# ML estimates

Task: estimate the ML-r2SCAN result for In2Ni3Si (P4/mmm).
Answer: modulus of rigidity 50 GPa

Task: estimate the ML-r2SCAN result for a-SiO2/a-HfO2 (oxide layer: 75% La + 25% Ti) (remark: a learned potential made the glass; this method failed a lab check; the HfO2 is largely crystalline).
Answer: ΔVth -0.496 V